A fitted model's guesses (not first-principles results)

Compound, Symmetry, Case, Functional, Remark, Result
Mg2TaO4, P1, -, ML-HSE, -, predicted band gap 1.63 eV
Cu2ZrO3, Pnna, (111) surface, ML-r²SCAN, -, surface energy 0.78 J/m2
melt-quenched amorphous S₀.₆₇Ge₀.₂₃Sb₀.₁, -, -, ML-r2SCAN+D3, a learned potential made the glass, formation energy -0.24 eV/atom
melt-quenched amorphous Ta₀.₅₃Zn₀.₂₆In₀.₂₁O₁.₉, -, -, ML-r2SCAN+rVV10, a learned potential made the glass, density 7.38 g/cm³
YGa₄FeN₆, "P-1, no. 2", -, ML-r²SCAN, without LO-TO splitting, highest zone-center phonon frequency 736 cm-1
TiMo₂N₄ (110), "Pnnm, no. 58", -, ML-r²SCAN, -, work function 4.69 eV
V₂Te₂O₇F₂ (2L), -, -, ML-r2SCAN+rVV10, this method failed a lab check, work of separation 0.795 J/m²
K₂PbTeCl₂, "I4/mmm, no. 139", -, ML-r2SCAN+rVV10, -, hole mass 0.313 m_e